Predictions of a model fitted to DFT for known or invented materials (not simulated directly).

When melt-quenched amorphous Te-S-Ge-Sb (23 at.% S, 13 at.% Ge and 12 at.% Sb, balance Te) is calculated with ML-r2SCAN with HSE06's shift (remark: a learned potential made the glass; this method failed a lab check), the predicted Tauc optical gap is 0.8 eV.